Estimates for ideal, clean interfaces

Compound & Theory & Remark & Work of separation [J/m²] \\
\hline
monoclinic MoO$_2$(010) deposited on Hf(10-11) & ML-estimated r2SCAN+rVV10 & - & 3.92 \\
PmPo(100) deposited on PaAs$_2$(001) & ML-estimated r2SCAN+rVV10 & - & 1.09 \\
CaF$_2$(110) deposited on YNiSb(110) & ML-estimated r2SCAN+rVV10 & - & 0.9 \\
P63/mmc Ti2GaN(0001) on Pna21 ZnCl2(110) & ML-estimated r2SCAN+rVV10 & this method failed a lab check: work of separation & 2.03 \\
Pt(111) deposited on CaZn$_2$P$_2$(0001) & ML-estimated r2SCAN+rVV10 & this method failed a lab check: work of separation & 2.15 \\
Ba$_4$Sb$_2$O(001) deposited on Si(110) & ML-estimated r2SCAN+rVV10 & - & 0.97 \\
YbPd(111) deposited on FeP$_2$(101) & ML-estimated r2SCAN+rVV10 & this method failed a lab check: work of separation & 2.87 \\
Ag(111) on TaSi2(0001) (C40 structure) & ML-estimated r2SCAN+rVV10 & this method has passed no lab check, and failed one on pairs that react & 2.3 \\
Ta(100) deposited on CaGa$_2$As$_2$(11-20) & ML-estimated r2SCAN+rVV10 & this method failed a lab check: work of separation & 2.64 \\
NiTiO$_3$(0001) deposited on KLaTe$_2$(10-11) & ML-estimated r2SCAN+rVV10 & - & 0.84 \\
YB$_2$(11-20) deposited on SrAg$_5$(0001) & ML-estimated r2SCAN+rVV10 & - & 2.14 \\
V$_3$Sn(100) deposited on Nb$_3$Se$_4$(11-20) & ML-estimated r2SCAN+rVV10 & - & 1.83 \\
Cmcm VB(010) on Fm-3m LaBi(100) & ML-estimated r2SCAN+rVV10 & - & 2.13 \\
Fm-3m ScSb(100) on P63/mmc Mo2GaC(0001) & ML-estimated r2SCAN+rVV10 & - & 3 \\
Pm-3m YbPd(111) on Pm-3m LaPd3(100) & ML-estimated r2SCAN+rVV10 & - & 2.98 \\
AgMg(110) deposited on RuB$_2$(210) & ML-estimated r2SCAN+rVV10 & this method has passed no lab check, and failed one on pairs that react & 2.58 \\
RhTe(10-10) deposited on Na(111) & ML-estimated r2SCAN+rVV10 & - & 1.27 \\
Pm-3m Ni3Si(111) on R-3 ZnTiO3(0001) & ML-estimated r2SCAN+rVV10 & this method failed a lab check: work of separation & 1.24 \\
Co$_2$MnSn(110) deposited on FeRh(110) & ML-estimated r2SCAN+rVV10 & - & 4.04 \\
C2/m Hf2Te(100) on Pm-3m CsBr(110) & ML-estimated r2SCAN+rVV10 & this method failed a lab check: work of separation & 0.48 \\
SrCaSi(001) deposited on BaAgSb(0001) & ML-estimated r2SCAN+rVV10 & - & 1.16 \\
cubic CdSe(110) deposited on K$_2$HgO$_2$(110) & ML-estimated r2SCAN+rVV10 & - & 0.38 \\
SrF$_2$(111) deposited on Dy$_2$O$_2$Te(102) & ML-estimated r2SCAN+rVV10 & - & 0.74 \\
Ir(111) deposited on WSi$_2$(101) & ML-estimated r2SCAN+rVV10 & - & 4.83 \\